ML-r2SCAN+rVV10 with HSE06 band edges gives fluorine incorporated on the selenium sublattice (FSe) in AgIn5Se8 (P-42m, tetragonal) (in the growth that favours it most) (remark: further charges may be stable) a formation energy at the VBM for charge state 0 of 1.30 eV. ML-r2SCAN with HSE06 band edges predicts that Al vacancy in Sr3Al3Pt2SbO14 (P321) (in the growth that favours it most) (remark: further charges may be stable) has a formation energy at the VBM for charge state 0 of 4.92 eV. ML-r2SCAN with HSE06 band edges predicts that nitrogen incorporated on the sulfur sublattice (N_S) in V2BeSnS4 (I-42m, tetragonal) (in the growth that favours it most) (remark: further charges may be stable) has a formation energy at the VBM for charge state 0 of 2.15 eV. ML-r2SCAN with HSE06 band edges gives La on Ba's site in BaSO4 (Pnma) (in the growth that favours it most) (remark: further charges may be stable) a formation energy at the VBM for charge state 0 of 2.52 eV. ML-r2SCAN+rVV10 with HSE06 band edges predicts that oxygen incorporated on the arsenic sublattice (OAs) in CdGeAs2 (I-42d, tetragonal) (in the growth that favours it most) (remark: further charges may be stable) has a formation energy at the VBM for charge state 0 of 1.89 eV. ML-r2SCAN with HSE06 band edges gives lead incorporated on the bismuth sublattice (PbBi) in monoclinic Bi4Ti3O12 (in the growth that favours it most) (remark: further charges may be stable) a formation energy at the VBM for charge state 0 of 1.16 eV. ML-r2SCAN with HSE06 band edges gives thulium incorporated on the zinc sublattice (TmZn) in B3 ZnO (in the growth that favours it most) (remark: further charges may be stable) a formation energy at the VBM for charge state 0 of 1.06 eV. ML-r2SCAN with HSE06 band edges predicts that chromium incorporated on the niobium sublattice (CrNb) in Ca2DyNbO6 (P21/c, monoclinic) (in the growth that favours it most) (remark: further charges may be stable) has a formation energy at the VBM for charge state 0 of 0.65 eV.